formula; space group; system; method; trap depth of the deepest defect level, relative to the nearest band edge [eV]
ZnSe; P6_3mc, No. 186; phosphorus atom occupying a selenium lattice site; ML-r²SCAN, against HSE06's band edges; 0.5
SiS2; I2_13, No. 199; phosphorus interstitial defect; ML-r²SCAN+rVV10, against HSE06's band edges; 1.8
MoO3; P2_1/c, No. 14; titanium interstitial defect; ML-r²SCAN, against HSE06's band edges; 0.7
LiPtRhO4; Imma; N on O's site; ML-r²SCAN, against HSE06's band edges; 1.1
Ga7AlP8; F-43m; Zn on Al's site; ML-r²SCAN, against HSE06's band edges; 0.17
ZnGeN2; Pmc2_1, No. 26; hydrogen interstitial defect; ML-r²SCAN, against HSE06's band edges; 0.24
Mg2GeS4; Pnma, No. 62; lithium atom occupying a magnesium lattice site; ML-r²SCAN, against HSE06's band edges; 0.7
LuTaO4; P2/c, No. 13; boron interstitial defect; ML-r²SCAN, against HSE06's band edges; 1.7